crystal, space group, case, functional, remark, (0/-1) defect level above the top of the valence band [eV]
yttrium arsenate (YAsO4), "I41/amd, tetragonal", O monovacancy, ML-HSE, further charges may be stable, 5.32
CdGe3SbO5F7, "C2/c, monoclinic", Cd monovacancy, ML-r2SCAN+rVV10 with HSE06 band edges, further charges may be stable, 1.19